Surrogate-model predictions for materials that may not exist (not calculations):

We ran ML-HSE06 on monoclinic BeLi$_{2}$GeTe$_{4}$ [#4] and found that its predicted band gap E$_{g}$ is 1.54 eV.
We ran ML-r²SCAN with HSE06 band edges on a Zr$_{3}$Cu$_{4}$Si$_{2}$/Ge(001) Schottky contact (remark: this method failed a lab check) and found that its E$_{c}$ − E$_{F}$ at the interface is 0.46 eV.
When AlAs0.5Sb0.5/InAs0.1875P0.8125 on GaAs(001) is calculated with ML-HSE06+SOC (remark: this method failed a lab check), the VBM of the first layer relative to the second layer is 0.38 eV.
We ran an ML model of the study of a defect (r²SCAN, against HSE06's band edges, with one trapped carrier's self-interaction removed) on a Co$_{Ga}$ center in tetragonal ordered In$_{0.5}$Ga$_{0.5}$P [#115] (remark: further charges may be stable) and found that its defect formation energy E$_{f}$ (E$_{F}$ at midgap, most favorable chemical potentials) is 1.08 eV.
When a H$_{i}$ center in orthorhombic AsO$_{2}$ [#62] is calculated with ML-DD-RSH-CAM (remark: further charges may be stable), the ε(0/+) − E$_{v}$ is 4.39 eV.
We ran ML-r²SCAN with hybrid band edges on the Nd$_{0.7}$B$_{0.3}$O$_{1.5}$/GaN interface (remark: a learned potential made the glass; this method failed a lab check; 4f levels left out) and found that its conduction band offset (insulator relative to the semiconductor) is 2.02 eV.
We ran ML-r²SCAN on tetragonal ZrMgN$_{2}$(101) [#141] (from the bulk band edges) and found that its E$_{vac}$ − E$_{VBM}$ is 4.17 eV.
When trigonal Ca$_{3}$Ba$_{6}$SiSb$_{2}$N$_{2}$ [#164] is calculated with ML-r²SCAN, the electron-phonon resistivity at 300 K is 112 μΩ·cm.